According to ML-r2SCAN meta-GGA, Ho on 4H-SiC(000-1) has an interface energy of 0.8 J/m².
At the ML-r2SCAN meta-GGA level, a NbRh₃ contact to CdS(0001) shows an interface energy of 0.8 J/m².
At the ML-r2SCAN meta-GGA level, a Fe contact to 6H-SiC(0001) shows an interface energy of 4.3 J/m².
According to ML-r2SCAN meta-GGA, HfGa3 on ZnSe(110) has an interface energy of 0.8 J/m².
According to ML-r2SCAN meta-GGA, a V₃Ir contact to AlGaN₂(0001) has an interface energy of 1.3 J/m².
At the ML-r2SCAN meta-GGA level, a Co₂Si contact to BP(110) shows an interface energy of 2.0 J/m².
At the ML-r2SCAN meta-GGA level, a ScIn₃ contact to 3C-SiC(001) shows an interface energy of 1.7 J/m².
According to ML-r2SCAN meta-GGA, TaNi2Ga on InP(001) has an interface energy of 0.5 J/m².
At the ML-r2SCAN meta-GGA level, a Zr contact to AlSb(110) shows an interface energy of -0.3 J/m².
According to ML-r2SCAN meta-GGA, a TiC contact to N-terminated diamond(001) has an interface energy of 2.1 J/m².
At the ML-r2SCAN meta-GGA level, a TiNi contact to β-Ga₂O₃(010) shows an interface energy of -2.1 J/m².
According to ML-r2SCAN meta-GGA, YZn on GaSb(001) has an interface energy of -0.9 J/m².
At the ML-r2SCAN meta-GGA level, a ZrC contact to Ga₂AsP(001) shows an interface energy of 0.3 J/m².
At the ML-r2SCAN meta-GGA level, ErPt2 on BP(001) shows an interface energy of 0.9 J/m².
According to ML-r2SCAN meta-GGA, a TiP contact to Si(001), with interfacial Au has an interface energy of 1.4 J/m².
According to ML-r2SCAN meta-GGA, RhSb on AlGaN2(0001) has an interface energy of 1.8 J/m².
According to ML-r2SCAN meta-GGA, a Rh₂Si contact to CdTe(001) has an interface energy of 1.1 J/m².
According to ML-r2SCAN meta-GGA, TiAl on c-BN(110) has an interface energy of 2.5 J/m².
At the ML-r2SCAN meta-GGA level, NbPtSi on GaSb(001) shows an interface energy of 1.1 J/m².
At the ML-r2SCAN meta-GGA level, a PtSn₂ contact to CdTe(001) shows an interface energy of 0.6 J/m².
At the ML-r2SCAN meta-GGA level, a CrB contact to CdZnTe₂(110) shows an interface energy of 2.2 J/m².
At the ML-r2SCAN meta-GGA level, a Lu₅Si₃ contact to Si(111), with interfacial B shows an interface energy of 0.7 J/m².
According to ML-r2SCAN meta-GGA, Hf5Ga3 on ZnTe(001) has an interface energy of 0.4 J/m².
At the ML-r2SCAN meta-GGA level, a VB₂ contact to BAs(110) shows an interface energy of 2.1 J/m².
At the ML-r2SCAN meta-GGA level, a BeAu contact to Ge(111) shows an interface energy of 0.7 J/m².
At the ML-r2SCAN meta-GGA level, a CuAl contact to c-BN(110) shows an interface energy of 3.5 J/m².
At the ML-r2SCAN meta-GGA level, an Y₅Ge₃ contact to AlGaN₂(0001̄) shows an interface energy of 0.6 J/m².
At the ML-r2SCAN meta-GGA level, a ReO₃ contact to AlGaSb₂(110) shows an interface energy of -3.1 J/m².
At the ML-r2SCAN meta-GGA level, a Ni₃Si contact to CdS(0001) shows an interface energy of 1.2 J/m².
According to ML-r2SCAN meta-GGA, an IrGa contact to InAs(110) has an interface energy of 0.7 J/m².
According to ML-r2SCAN meta-GGA, a CuAl contact to 4H-SiC(0001) has an interface energy of 2.0 J/m².
At the ML-r2SCAN meta-GGA level, a Cr₃Si contact to AlGaN₂(0001) shows an interface energy of 2.2 J/m².